{"compound": "enargite-type Cu3PSe4(010) covered by cubic ZnGa2O4(111)", "method": "ML-r²SCAN+rVV10 with HSE06 band edges", "barrier height for holes going from ZnGa2O4 to Cu3PSe4 [eV]": -1.92}
{"compound": "Li2PtAs", "space_group": "P63/mmc", "system": "(0001) surface", "method": "ML-RPBE", "ΔE_N (RPBE) [eV]": 1.39}
{"compound": "LiY4AlSi2", "space_group": "#140", "method": "ML-r²SCAN", "predicted bandgap energy [eV]": 0.00}
{"compound": "rhombohedral KErTe2(10-14) with a hexagonal Ta4AlC3(0001) overlayer", "method": "ML-r²SCAN+rVV10 with HSE06 band edges", "remark": "this method failed a lab check; 4f levels left out", "electron barrier height [eV]": 0.26}